## SrMg11Zn (space group C2/m)
ML-r²SCAN results
resistivity–mean free path product (ρλ): 18 ×10⁻¹⁶ Ω m²

## Bi3Ti3SrSe8 (space group #65)
ML-r²SCAN+rVV10 results
ε″ (interband, 1.5 eV): 10

## Zr6Ti2S3N8O (space group P63/mmc), at 300 K
ML-r²SCAN results
median velocity of the phonons responsible for heat conduction: 3.6 km/s

## Mg4Cu4Sr3 (space group #71)
ML-r²SCAN results
transverse elastic wave velocity vt: 2.2 km/s

## CrK2F6 (space group #225)
ML-HSE06 results
electronic contribution to the polarizability: 9 Å³ per formula unit

## Sr2ZnSiS5 (space group Cmc21)
ML-r²SCAN results
peak electromechanical coupling k² of the shear thickness mode: 2 %

## C21H14F2O2 (space group P-1)
ML-r²SCAN+rVV10 shifted to the HSE06 gap results
refractive index n in the crystallographic c direction at λ = 589 nm: 1.9

## Tb2CaS4 (space group #122), interstitial Cu (Cu_i)
ML-r²SCAN, against HSE06's band edges results
remark: 4f levels left out
depth of the deepest CTL from the closest band edge: 0.6 eV